LiLa2Pb2IO9 (Cc) / ML-r2SCAN meta-GGA / mean vibrational frequency: 295 1/cm
Ga<sub>2</sub>GeO<sub>5</sub> (P2<sub>1</sub>/c) / ML-r2SCAN+rVV10 / estimated change in band gap per unit volumetric strain: -7.8 eV
SnHf(SbO<sub>4</sub>)<sub>2</sub> (Amm2) / ML-r2SCAN meta-GGA / ΔE<sub>f</sub> with SOC: -2.0 eV per atom
Ti<sub>28</sub>Nb<sub>2</sub>Co<sub>14</sub>Ir<sub>7</sub> (P4/mmm) / ML-r2SCAN meta-GGA / stiffness matrix element C<sub>11</sub>: 291 GPa
BaIrAs (I41md) / ML-r2SCAN meta-GGA / real part ε<sub>1</sub> of the complex permittivity for 633 nm light: 2
CaMgAu<sub>4</sub> (P-6m2) / ML-r2SCAN meta-GGA / average speed of sound: 1.6 km s⁻¹
Al<sub>5</sub>V<sub>5</sub>Co<sub>4</sub>Ni<sub>2</sub>W<sub>4</sub> (P2/m) / ML-r2SCAN meta-GGA / transverse acoustic velocity: 3.5 km s⁻¹
CaFe<sub>2</sub>Si<sub>4</sub>Sb<sub>2</sub>Pt<sub>5</sub> (Cmme) / ML-HSE06 hybrid DFT / estimated SOC-corrected band gap: 0.0 eV